Estimates for ideal, clean interfaces

At the surrogate r2SCAN+rVV10 level, a Pb(111) coating on WO3(001) (remark: this method failed a lab check: a work of adhesion's change between two substrates) shows a work of separation (WoS) of 0.56 J m-2.

According to surrogate r2SCAN+rVV10, Mg(10-10)/Ag3Sn(001) has a work of interfacial separation of 1.51 J m-2.

According to surrogate r2SCAN+rVV10, hexagonal Co(0001)/Ba2ZnN2(001) (remark: this method failed a lab check: work of separation) has a work of interfacial separation of 1 J m-2.

According to surrogate r2SCAN+rVV10, NbAu2(11-20)/WSi2(101) has a work of interfacial separation of 3.51 J m-2.

According to surrogate r2SCAN+rVV10, Ca2GeO4(100)/Bi2O2Se(112) has a work of interfacial separation of 1.27 J m-2.

At the surrogate r2SCAN+rVV10 level, Tc(0001)/TiGe2(010) shows a work of interfacial separation of 3.49 J m-2.

According to surrogate r2SCAN+rVV10, Fm-3m Al(110) on P-31m Ta2N(10-10) has a work of interfacial separation of 3.32 J m-2.

At the surrogate r2SCAN+rVV10 level, Au(110)/NiB(010) shows a work of interfacial separation of 2.75 J m-2.

At the surrogate r2SCAN+rVV10 level, TiSb2(110)/Re(0001) shows a work of interfacial separation of 3.26 J m-2.

At the surrogate r2SCAN+rVV10 level, I4/mmm Ba2ZrO4(110) on P-3m1 SrMg2N2(10-11) shows a work of interfacial separation of 1.23 J m-2.

According to surrogate r2SCAN+rVV10, V(110)/ScB12(100) has a work of interfacial separation of 5.42 J m-2.

At the surrogate r2SCAN+rVV10 level, Lu2Ti2O7(100)/GeAsSe(001) shows a work of interfacial separation of 0.31 J m-2.

At the surrogate r2SCAN+rVV10 level, I4/mcm Ta2B(001) on I4/mmm In(001) shows a work of interfacial separation of 2.63 J m-2.

According to surrogate r2SCAN+rVV10, Pb(111) on SiC(10−10) (4H structure) (remark: this method failed its lab check) has a work of separation (WoS) of 1.85 J m-2.

According to surrogate r2SCAN+rVV10, ferroelectric orthorhombic ZrO2(100)/MgI2(0001) has a work of interfacial separation of 0.28 J m-2.

At the surrogate r2SCAN+rVV10 level, a Mg(0001) coating on LaPO4(001) (remark: this method failed a lab check: a work of adhesion's change between two substrates) shows a work of separation (WoS) of 0.65 J m-2.